Values estimated by a neural network (not first-principles results):

| compound | symmetry | method | wavelength at the reflectance minimum [nm] |
|---|---|---|---|
| Y4Pd3Pt | Pm | ML-r²SCAN | 498 |
| Rh4ZrYLa2 | P4/mmm, #123 | ML-r²SCAN | 498 |
| Cu4ZrLi | F-43m, #216 | ML-r²SCAN | 456 |
| Ba2GeGaAs | P21/m | ML-r2SCAN+rVV10 | 566 |
| La3SeO2 | P-3m1, #164 | ML-r2SCAN+rVV10 | 434 |
| CoPd6P2Te3 | C2/m, #12 | ML-r2SCAN+rVV10 | 466 |
| Sc5CaSe6 | P321, #150 | ML-r²SCAN | 484 |
| Ga2IrNi3 | P2/m, #10 | ML-r²SCAN | 465 |